Learned estimates of DFT results for real and hypothetical materials:

a-Si₀.₄₂Sr₀.₃₉Al₀.₁₉O₁.₅₂
functional: ML-r²SCAN with HSE06's shift
remark: a learned potential made the glass; this method failed a lab check
predicted band gap energy by the Tauc method: 5.96 eV

a-Sn₀.₃₆Zr₀.₃₄Al₀.₂₂In₀.₀₈O₁.₈₅
functional: ML-r²SCAN with HSE06's shift
remark: a learned potential made the glass; this method failed a lab check
predicted band gap energy by the Tauc method: 3.88 eV

a-Zr₁₉.₅Y₁₁.₂Al₅.₄O₆₃.₉
functional: ML-r²SCAN with HSE06's shift
remark: a learned potential made the glass; this method failed a lab check
predicted band gap energy by the Tauc method: 5.29 eV

amorphous Si69Ca31 oxynitride with 30% N
functional: ML-r²SCAN with HSE06's shift
remark: a learned potential made the glass; this method failed a lab check
predicted band gap energy by the Tauc method: 5.43 eV